These calculated values have been blurred a little, so none is exact.

Entry for AuGa2 on BeTe(001) (remark: this method failed a lab check: a barrier's change between two contacts on one III–V crystal; this method failed a lab check: a barrier's change between two nitrides or other such compounds on Si or Ge): approximate r2SCAN with HSE06 band edges φ<sub>Bp</sub> = about 0.55 eV.
The approximate r2SCAN with HSE06 band edges φ<sub>Bp</sub> for ZrO<sub>2</sub> with a crystalline NiRe metal gate, interfacial oxygen 2 nm⁻² (remark: a learned potential made the glass; doubtful) is 3.9 eV.
With exchange and correlation described by approximate r2SCAN+rVV10 with HSE06 band edges, the φ<sub>Bp</sub> for a tetragonal IrO<sub>2</sub>(110)/tetragonal Sr<sub>3</sub>Ti<sub>2</sub>O<sub>7</sub>(001) Schottky contact (remark: this method failed a lab check: a barrier's change between two metals on one substrate) is 2.14 eV.
The approximate r2SCAN+rVV10 with HSE06 band edges functional places the φ<sub>Bp</sub> for a tetragonal MnPt(110)/trigonal Si<sub>3</sub>N<sub>4</sub>(10-10) Schottky contact (remark: this method failed a lab check: a barrier's change between two metals on one substrate) at about 1.89 eV.
The φ<sub>Bp</sub> for a hexagonal Ti<sub>5</sub>Si<sub>3</sub>(10-10)/hexagonal AgCoO<sub>2</sub>(0001) Schottky contact (remark: this method failed a lab check: a barrier's change between two metals on one substrate), according to approximate r2SCAN+rVV10 with HSE06 band edges, is about 1.68 eV.
Within the approximate r2SCAN with HSE06 band edges approximation, the φ<sub>Bp</sub> for YCu<sub>2</sub> on top of Si(001) (remark: this method failed its lab check) takes the value 1.0 eV.
The approximate r2SCAN+rVV10 with HSE06 band edges result for the φ<sub>Bp</sub> of Fm-3m Pt(111) on R-3m Bi2Se3(0001) (remark: this method failed a lab check: a barrier's change between two metals on one substrate) is about 0.7 eV.
Note on Ta on AlSb(110) (remark: this method failed a lab check: a barrier's change between two contacts on one III–V crystal; this method failed a lab check: a barrier's change between two nitrides or other such compounds on Si or Ge): φ<sub>Bp</sub> with approximate r2SCAN with HSE06 band edges is 0.43 eV.
For a hexagonal ZrNi<sub>3</sub>(10-10)/trigonal ZrSe<sub>2</sub>(0001) Schottky contact (remark: this method failed a lab check: a barrier's change between two metals on one substrate), the φ<sub>Bp</sub> at the approximate r2SCAN+rVV10 with HSE06 band edges level of theory is about 1.0 eV.
The value we adopt for the approximate r2SCAN with hybrid band edges valence band offset (VBO, barrier for holes) of Al<sub>0.9</sub>Zn<sub>0.1</sub>O<sub>1.45</sub> in contact with WS<sub>2</sub> monolayer (remark: a learned potential made the glass; this method failed its lab check) is about 2.93 eV.
The φ<sub>Bp</sub> that approximate r2SCAN with HSE06 band edges assigns to ScSi on top of Si(111), with segregated Zr (remark: this method failed its lab check) is about 0.4 eV.
For TaRh<sub>3</sub> on top of InAs(110) (remark: this method failed its lab check), the approximate r2SCAN with HSE06 band edges φ<sub>Bp</sub> is 0.46 eV.
Density functional theory with approximate r2SCAN with HSE06 band edges puts the φ<sub>Bp</sub> for ZrO<sub>2</sub> with a crystalline NbZrC<sub>2</sub> metal gate (remark: a learned potential made the glass; doubtful) at 4.20 eV.
We report the approximate r2SCAN+rVV10 with HSE06 band edges φ<sub>Bp</sub> for an orthorhombic Ir<sub>3</sub>Si<sub>4</sub>(100)/tetragonal AlInAs<sub>2</sub>(001) [zincblende (100)] Schottky contact (remark: this method failed a lab check: a barrier's change between two metals on one substrate) as about 0.70 eV.
